Estimates for ideal, clean interfaces

Calculations on tetragonal MnIr(110) grown on hexagonal Ti₃Se₄(10-10) with surrogate r2SCAN+rVV10 yield a work of separation of 2.1 J/m^2.

With surrogate r2SCAN+rVV10, we obtain for rhombohedral Sb(0001) grown on antifluorite K₂Te(111) (remark: this method failed a lab check: work of separation) a work of separation of 0.2 J/m^2.